{"formula": "In₀.₆₈₇₅Ga₀.₃₁₂₅As₀.₅₆₂₅Sb₀.₄₃₇₅/InAs₀.₃₁₂₅P₀.₆₈₇₅ interface on AlSb(001)", "xc": "ML-HSE06+SOC", "remark": "this method failed a lab check", "valence band step from InAs₀.₃₁₂₅P₀.₆₈₇₅ to In₀.₆₈₇₅Ga₀.₃₁₂₅As₀.₅₆₂₅Sb₀.₄₃₇₅ [eV]": 0.42}
{"formula": "Pa-3 MgTe2(110) on P63/mmc LiNbO2(0001)", "xc": "ML-r²SCAN+rVV10", "remark": "this method failed a lab check", "work of separation W_sep [J/m²]": 0.64}
{"formula": "a-Y₀.₇Nd₀.₃O₁.₅ gate dielectric on InGaAs₂", "xc": "ML-r²SCAN with hybrid band edges", "remark": "a learned potential made the glass; this method failed a lab check; 4f levels left out", "conduction band step from InGaAs₂ to Y₀.₇Nd₀.₃O₁.₅ [eV]": 2.54}
{"formula": "epsilon-titanium monoxide", "case": "(101̄0) facet", "xc": "ML-r2SCAN meta-GGA", "WF [eV]": 3.49}
{"formula": "BiSnI5", "sg": "C2/m", "xc": "ML-r2SCAN meta-GGA", "optical dielectric constant calculated with r2SCAN": 6.25}
{"formula": "Ru₂Ho₃Ge₃", "sg": "C2/c, monoclinic", "case": "(110) facet", "xc": "ML-r2SCAN meta-GGA", "surface formation energy [J/m²]": 1.39}
{"formula": "YHo₃K₄Te₈", "sg": "Pmn2₁, orthorhombic", "xc": "ML-r²SCAN+rVV10", "hole mass [m0]": 0.54}
{"formula": "In₂Ba₃N₄", "sg": "C2/c, monoclinic", "xc": "ML-r2SCAN meta-GGA", "hole mass [m0]": 1.24}
{"formula": "Au₁₂BiCo₆Ga₂", "sg": "P3̄m1, trigonal", "xc": "ML-r2SCAN meta-GGA", "plasma energy [eV]": 4.09}
{"formula": "InTl₂SbCl₆", "sg": "Fm3̄m, cubic", "case": "(100) facet", "xc": "ML-r2SCAN meta-GGA", "IP [eV]": 5.50}
{"formula": "half-Heusler CdLiSb", "case": "neutral Sb vacancy (V_Sb), Sb-rich", "xc": "ML-r2SCAN meta-GGA", "defect formation enthalpy ΔHf [eV]": 2.80}
{"formula": "In0.6875Ga0.3125As0.625Sb0.375/Al0.8125Ga0.1875Sb on InAs(001)", "xc": "ML-HSE06+SOC", "remark": "this method failed a lab check", "conduction band step from In₀.₆₈₇₅Ga₀.₃₁₂₅As₀.₆₂₅Sb₀.₃₇₅ to Al₀.₈₁₂₅Ga₀.₁₈₇₅Sb [eV]": 1.13}
{"formula": "Y3Pt on amorphous Al2O3 with 4.5 O/nm² between them", "xc": "ML-r2SCAN meta-GGA", "remark": "a learned potential made the glass; this method failed a lab check", "effective work function [eV]": 3.26}
{"formula": "Ba2Mg4In3Al", "sg": "Pmm2", "case": "(100) surface", "xc": "ML-r2SCAN meta-GGA", "WF [eV]": 3.40}
{"formula": "HfMo₂/AlN(0001) stack", "xc": "ML-r²SCAN with HSE06 band edges", "remark": "this method failed a lab check", "Ec − EF at the interface [eV]": 3.05}
{"formula": "InYLaSrSe₄", "sg": "C2/m, monoclinic", "xc": "ML-r2SCAN meta-GGA", "average electron effective mass [m0]": 0.64}
{"formula": "Ag₂Zn₃TiHf₄O₁₄", "sg": "R32, rhombohedral", "case": "temperature: 300 K", "xc": "ML-r2SCAN meta-GGA", "lattice thermal conductivity κ_pure of isotopically pure material [W/m-K]": 2.09}
{"formula": "a-Ge–Si–Sb–S (36 at.% Ge, 5 at.% Si, 11 at.% Sb and 48 at.% S)", "xc": "an ML model of a learned potential", "density (d) [g/cc]": 3.60}
{"formula": "Mo₅Ca₃F₂₆", "sg": "Cmc2₁, orthorhombic", "xc": "ML-r²SCAN+U", "bulk modulus [GPa]": 29.6}
{"formula": "MgSiAsP", "sg": "I212121", "xc": "ML-r2SCAN meta-GGA", "hole mass [m0]": 0.49}
{"formula": "Sc₅Si₃/Si(100) stack, with segregated Li", "xc": "ML-r2SCAN meta-GGA", "interface energy E_int [J/m²]": 0.67}
{"formula": "Mg₃HgSe₄", "sg": "P4̄3m, cubic", "case": "Cu substitutional on Mg (Cu_Mg)", "xc": "ML-DD-RSH-CAM", "remark": "further charges may be stable", "trap level Et − Ev (−/0) [eV]": 1.86}
{"formula": "MnGe₂", "sg": "Pnma, orthorhombic", "case": "(102) facet", "xc": "ML-r2SCAN meta-GGA", "r2SCAN Ead(CO) [eV]": -1.05}
{"formula": "a-Si–As–Te–Se (12 at.% Si, 18 at.% As, 60 at.% Te and 10 at.% Se)", "xc": "an ML model of a learned potential", "density (d) [g/cc]": 4.91}